Compound & Space group & System & Method & Remark & Result \\
\hline
Sr3Ga3SbSi2O14 & P321, No. 150 & Sc dopant on a Ga site, at the defect's most favorable μ limit & ML-r2SCAN with HSE06 band edges & further charges may be stable & midgap formation energy 0.5 eV \\
VO(AsO4) & P4/n, No. 85 & vanadium vacancy, at the defect's most favorable μ limit & ML-r2SCAN with HSE06 band edges & further charges may be stable & midgap formation energy 7.2 eV \\
ordered Mg0.5Cd0.25Zn0.25S & I-42m, No. 121 & H in an interstitial position, at the defect's most favorable μ limit & ML-r2SCAN with HSE06 band edges & further charges may be stable & midgap formation energy 1.6 eV \\
AgCuZnSnTe4 & I-4, No. 82 & H in an interstitial position, at the defect's most favorable μ limit & ML-r2SCAN+rVV10 with HSE06 band edges & further charges may be stable & midgap formation energy 1.7 eV \\
calcium aluminum tantalum oxide Ca2AlTaO6 & Fm-3m, No. 225 & Na dopant on a Ca site & an ML model of the study of a defect (r2SCAN, against HSE06's band edges, with one trapped carrier's self-interaction removed) & further charges may be stable & E_form (mid-gap Fermi level, growth conditions favoring the defect) -0.6 eV \\
Al6TeO12 & R-3, No. 148 & interstitial O, at the defect's most favorable μ limit & ML-r2SCAN with HSE06 band edges & further charges may be stable & midgap formation energy 4.8 eV \\
SiBi12Se8O12 & I23, No. 197 & H in an interstitial position & an ML model of the study of a defect (r2SCAN, against HSE06's band edges) & further charges may be stable & E_form (mid-gap Fermi level, growth conditions favoring the defect) 0.5 eV \\
strontium phosphide SrP8 & P-1, No. 2 & P vacancy, at the defect's most favorable μ limit & ML-r2SCAN with HSE06 band edges & further charges may be stable & midgap formation energy 1.2 eV \\
zinc gallium sulfide ZnGa2S4 & I-4, No. 82 & Ir dopant on a Ga site, at the defect's most favorable μ limit & ML-r2SCAN with HSE06 band edges & further charges may be stable & midgap formation energy 2.2 eV \\
yttrium indium sulfide Y3InS6 & R3, No. 146 & Cl dopant on a S site, at the defect's most favorable μ limit & ML-r2SCAN+rVV10 with HSE06 band edges & further charges may be stable & midgap formation energy -0.1 eV \\
ruthenium telluride RuTe2 & Pnnm, No. 58 & As dopant on a Te site, at the defect's most favorable μ limit & ML-r2SCAN with HSE06 band edges & further charges may be stable & midgap formation energy 0.3 eV \\
rubidium cobalt hafnium sulfide RbCoHfS3 & P21/m, No. 11 & H in an interstitial position, at the defect's most favorable μ limit & ML-r2SCAN with HSE06 band edges & further charges may be stable & midgap formation energy 1.3 eV \\
Ca3In2P4 & C2/c & Ca on In's site, in the growth that favours it most & ML-r2SCAN+rVV10 with HSE06 band edges & further charges may be stable & midgap formation energy 0.8 eV \\
clinobarylite (BaBe2Si2O7) & - & K dopant on an O site, at the defect's most favorable μ limit & ML-r2SCAN with HSE06 band edges & further charges may be stable & midgap formation energy 3.8 eV \\
Y4Si2O7S3 & I41/amd, No. 141 & F dopant on an O site, at the defect's most favorable μ limit & ML-r2SCAN with HSE06 band edges & further charges may be stable & midgap formation energy 0.6 eV \\
barium gallium titanium nitride Ba3GaTiN4 & P-1, No. 2 & H in an interstitial position, at the defect's most favorable μ limit & ML-r2SCAN with HSE06 band edges & further charges may be stable & midgap formation energy 0.4 eV \\
CdBe4Te4S & Imm2, No. 44 & S antisite on the Te site, at the defect's most favorable μ limit & ML-r2SCAN+rVV10 with HSE06 band edges & further charges may be stable & midgap formation energy 0.2 eV \\
copper beryllium aluminum selenide CuBe2AlSe4 & I-42m, No. 121 & H in an interstitial position & an ML model of the study of a defect (r2SCAN, against HSE06's band edges) & further charges may be stable & E_form (mid-gap Fermi level, growth conditions favoring the defect) 1.8 eV \\
silver magnesium aluminum telluride AgMg2AlTe4 & I-42m, No. 121 & H in an interstitial position & an ML model of the study of a defect (r2SCAN+rVV10, against HSE06's band edges) & further charges may be stable & E_form (mid-gap Fermi level, growth conditions favoring the defect) 1.8 eV \\
copper niobium sulfide CuNbS3 & Pnma, No. 62 & Au dopant on a Cu site, at the defect's most favorable μ limit & ML-r2SCAN with HSE06 band edges & further charges may be stable & midgap formation energy 0.7 eV \\
BaHfSi3O9 & P-6c2, No. 188 & Nb dopant on a Hf site, at the defect's most favorable μ limit & ML-r2SCAN with HSE06 band edges & further charges may be stable & midgap formation energy 0.3 eV \\
orthorhombic Ru2Si3 & - & P dopant on a Si site, at the defect's most favorable μ limit & ML-r2SCAN with HSE06 band edges & further charges may be stable & midgap formation energy 0.4 eV \\
La2MgO2Se2 & P-4m2, No. 115 & N dopant on a Se site & an ML model of the study of a defect (r2SCAN, against HSE06's band edges) & further charges may be stable & E_form (mid-gap Fermi level, growth conditions favoring the defect) 2.1 eV \\
calcium titanium oxide Ca6TiO8 & Fm-3m, No. 225 & Nb dopant on a Ti site, at the defect's most favorable μ limit & ML-r2SCAN with HSE06 band edges & further charges may be stable & midgap formation energy -0.9 eV \\
tin oxide Sn2O3 & R-3, No. 148 & Ni in an interstitial position & an ML model of the study of a defect (r2SCAN+rVV10, against HSE06's band edges) & further charges may be stable & E_form (mid-gap Fermi level, growth conditions favoring the defect) 2.1 eV \\
Gd2NCl3 & P-1 & P on N's site, in the growth that favours it most & ML-r2SCAN with HSE06 band edges & further charges may be stable & midgap formation energy 1.8 eV \\
magnesium aluminum tin phosphide MgAl2SnP4 & Pc, No. 7 & H in an interstitial position & an ML model of the study of a defect (r2SCAN, against HSE06's band edges) & further charges may be stable & E_form (mid-gap Fermi level, growth conditions favoring the defect) 1.6 eV \\
ZnSiO3 & R-3 & F on O's site, in the growth that favours it most & ML-r2SCAN with HSE06 band edges & further charges may be stable & midgap formation energy 0.2 eV \\
Ca2ScSbO6 & P21/c, No. 14 & Fr dopant on a Ca site, at the defect's most favorable μ limit & ML-r2SCAN with HSE06 band edges & further charges may be stable & midgap formation energy 2.5 eV \\
NaCrP2S7 & C2, No. 5 & F dopant on a S site, at the defect's most favorable μ limit & ML-r2SCAN+rVV10 with HSE06 band edges & further charges may be stable & midgap formation energy 1.3 eV \\
BaMg3(CO3)4 & R32, No. 155 & F dopant on an O site, at the defect's most favorable μ limit & ML-r2SCAN with HSE06 band edges & further charges may be stable & midgap formation energy 2.3 eV \\
BaTi(PO4)2 & C2/c & F on O's site, in the growth that favours it most & ML-r2SCAN with HSE06 band edges & further charges may be stable & midgap formation energy -0.8 eV \\